Machine-learning estimates, not calculations

| crystal | theory | remark | W<sub>sep</sub> [J m-2] |
|---|---|---|---|
| LiTaO<sub>3</sub>(11−20) (lithium niobate structure)–Hf(0001) interface | ML-r2SCAN+rVV10 | this method failed a lab check: a work of adhesion's change between two substrates | 2.7 |
| F-43m SiGe(110) on R-3 ZnSnF6(01-12) | ML-r2SCAN+rVV10 | - | 0.7 |
| fcc Pd(111)/orthorhombic Mo<sub>2</sub>C(101) interface | ML-r2SCAN+rVV10 | - | 4.1 |
| tetragonal Sn(101)/monoclinic Ni<sub>3</sub>Sn<sub>4</sub>(20-1) interface | ML-r2SCAN+rVV10 | - | 1.9 |
| hexagonal Ti<sub>2</sub>GaC(0001)/hexagonal BN(0001) interface | ML-r2SCAN+rVV10 | this method failed a lab check: work of separation | 1.2 |
| Pm-3m ScPt3(111) on Pm-3m CuAu3(111) | ML-r2SCAN+rVV10 | - | 3.5 |
| antifluorite Rh<sub>2</sub>P(110)/rock-salt TbTe(100) interface | ML-r2SCAN+rVV10 | - | 1.9 |
| β-W(100)/chalcopyrite CuBS<sub>2</sub>(101) interface | ML-r2SCAN+rVV10 | this method failed a lab check: work of separation | 3.3 |
| hexagonal La(0001)/hexagonal Ti<sub>2</sub>InN(0001) interface | ML-r2SCAN+rVV10 | - | 2.8 |
| B-terminated YB<sub>2</sub>(0001) (aluminium diboride structure)–In(101) interface | ML-r2SCAN+rVV10 | this method has passed no lab check, and failed one on pairs that react | 2.4 |
| Imma BaAg2(011) on P63/mmc PdTe(10-10) | ML-r2SCAN+rVV10 | - | 1.5 |
| MAX-phase Zr<sub>2</sub>InN(0001)/tetragonal Fe<sub>2</sub>B(101) interface | ML-r2SCAN+rVV10 | - | 4.4 |
| Pnma Nb2C(100) on P63/mmc BaAgSb(10-12) | ML-r2SCAN+rVV10 | this method failed a lab check: work of separation | 2 |
| cubic NbRuSb(110)/cubic FeSi(110) interface | ML-r2SCAN+rVV10 | - | 4.2 |
| hexagonal Ta<sub>3</sub>AlC<sub>2</sub>(0001)/cubic K<sub>2</sub>Se(110) interface | ML-r2SCAN+rVV10 | this method failed a lab check: work of separation | 1.2 |
| tetragonal Cu<sub>2</sub>S(101)/cubic LiBr(100) interface | ML-r2SCAN+rVV10 | - | 0.3 |
| cubic V<sub>3</sub>Si(111)/hexagonal ZnO(0001)B interface | ML-r2SCAN+rVV10 | this method failed a lab check: work of separation | 4.1 |
| cubic AlAs(100)/orthorhombic BaZnF<sub>4</sub>(010) interface | ML-r2SCAN+rVV10 | - | 0.9 |
| Pm-3m YB6(111) on Pm-3m NdB6(111) | ML-r2SCAN+rVV10 | - | 3 |
| zircon-type TaBO<sub>4</sub>(100)/antifluorite Li<sub>2</sub>O(111) interface | ML-r2SCAN+rVV10 | - | 1.5 |
| P21/c XeF3(10-1) on R-3 BiI3(01-12) | ML-r2SCAN+rVV10 | - | 0.2 |
| C2/m Nb2Se(001) on P4/mbm Nb3B2(111) | ML-r2SCAN+rVV10 | - | 3 |
| Fddd TiSi2(001) on P63/mmc GaSe(0001) | ML-r2SCAN+rVV10 | this method failed a lab check: work of separation | 0.5 |
| hexagonal Pt<sub>2</sub>Si<sub>3</sub>(0001)/hexagonal Hf<sub>5</sub>Al<sub>3</sub>N(0001) interface | ML-r2SCAN+rVV10 | - | 3.3 |